Formula & Symmetry & Case & Theory & Result \\
\hline
(100) SnCuW2 surface & No. 11 & - & ML-DFT (r2SCAN) & H adsorption energy (r2SCAN) -0.17 eV \\
Y2Th4GaP3C2 & P-3m1 & (01-12) surface & an ML model of the study of adsorption in HSE06+D4 (starting from r2SCAN's structures) & HSE06-D4 Ead of H -0.87 eV \\
(100) Zn15SrS16 surface & No. 4 & - & ML-DFT (r2SCAN) & H adsorption energy (r2SCAN) 1.38 eV \\
(11-20) WNaN2 surface & No. 160 & - & an ML model of the study of adsorption in HSE06+D4 (starting from r2SCAN's structures) & HSE06-D4 Ead of H -0.90 eV \\